Machine-learning estimates, not calculations

Fe(111) (Im$\bar{3}$m)/Hf$_{2}$Ge(211) (I4/mcm)
functional: estimated r2SCAN+rVV10
ideal work of separation: 3.9 J/m2

Bi(0001) (R$\bar{3}$m)/YB$_{2}$(11$\bar{2}$0) (P6/mmm)
functional: estimated r2SCAN+rVV10
ideal work of separation: 1.27 J/m2

P63/mcm Hf5Ge3(0001) on Pnma BaCl2(001)
functional: estimated r2SCAN+rVV10
remark: this method failed a lab check: work of separation
ideal work of separation: 0.99 J/m2

NiAl(110) (Pm$\bar{3}$m)/BaMoO$_{3}$(100) (Pm$\bar{3}$m)
functional: estimated r2SCAN+rVV10
ideal work of separation: 1.98 J/m2

NiGe(101) (Pnma)/LaMg(110) (Pm$\bar{3}$m)
functional: estimated r2SCAN+rVV10
ideal work of separation: 2.71 J/m2

VP(10$\bar{1}$0) (P6$_{3}$/mmc)/Cu$_{2}$CdGeTe$_{4}$(103) (I$\bar{4}$2m)
functional: estimated r2SCAN+rVV10
remark: this method failed a lab check: work of separation
ideal work of separation: 0.98 J/m2

WC(11$\bar{2}$0) (P$\bar{6}$m2)/Ta$_{3}$N$_{5}$(001) (Cmcm)
functional: estimated r2SCAN+rVV10
remark: this method failed a lab check: work of separation
ideal work of separation: 3.76 J/m2

orthorhombic Ag2BaSnSe4(001) on top of monoclinic YNbO4(010)
functional: estimated r2SCAN+rVV10
ideal work of separation: 0.5 J/m2

AcH$_{2}$(111) (Fm$\bar{3}$m)/CaMg$_{2}$Sb$_{2}$(0001) (P$\bar{3}$m1)
functional: estimated r2SCAN+rVV10
remark: this method failed a lab check: work of separation
ideal work of separation: 0.92 J/m2

Pnnm Pd2B(110) on P63/mmc Zn(0001)
functional: estimated r2SCAN+rVV10
ideal work of separation: 2.29 J/m2

Mo$_{3}$Al$_{2}$C(100) (P4$_{1}$32)/RuSb$_{2}$(010) (Pnnm)
functional: estimated r2SCAN+rVV10
remark: this method failed a lab check: work of separation
ideal work of separation: 2.44 J/m2

I4/m Nb21S8(100) on P4/nmm InBi(001)
functional: estimated r2SCAN+rVV10
ideal work of separation: 1.56 J/m2

Be(0001)/TaN(001) (rock salt type)
functional: estimated r2SCAN+rVV10
remark: this method has passed no lab check, and failed one on pairs that react
ideal work of separation: 2.6 J/m2

Pm-3m TiRe(100) on P42/mnm V8N(110)
functional: estimated r2SCAN+rVV10
ideal work of separation: 7.42 J/m2

F-43m TiNiSn(110) on Fd-3m ZnGa2O4(110)
functional: estimated r2SCAN+rVV10
ideal work of separation: 2.47 J/m2

YSi$_{2}$(10$\bar{1}$1) (P6/mmm)/Ag$_{2}$BaGeS$_{4}$(100) (I$\bar{4}$2m)
functional: estimated r2SCAN+rVV10
remark: this method failed a lab check: work of separation
ideal work of separation: 0.83 J/m2